Predictions of a model fitted to DFT for materials that may not exist (not simulated directly)

We ran ML-HSE06 on CaB2C2 (P4/mbm, tetragonal) and found that its predicted spin-orbit-corrected direct band-gap energy is 1.28 eV.

We ran ML-r2SCAN+U on mullite-type PrMn2O5 and found that its ΔE to next CB (same spin) is 0.01 eV.

When ScHf2Sn6 (P6/mmm) is calculated with ML-r2SCAN, the V/N is 23.6 Å³ per atom.

When SrCaSc2F10 (I4/mmm, tetragonal) is calculated with ML-r2SCAN, the stiffness matrix element C33 is 167 GPa.

When VAu2 (I4/mmm, tetragonal) is calculated with ML-r2SCAN, the speed of sound (transverse waves) is 1.67 km/s.

When Pm-3m AuZn(100) on P4/nmm ZrSiS(001) is calculated with ML-r2SCAN+rVV10, the contact potential Vc is -0.44 eV.

We ran ML-r2SCAN on Gd3YO6 (R-3, rhombohedral) (temperature: 300 K) and found that its median vg (heat carriers) is 2.72 km/s.

We ran ML-r2SCAN on MgSi4O9 (Pmm2) and found that its effective e33 along the optimum direction is 0.15 C m⁻².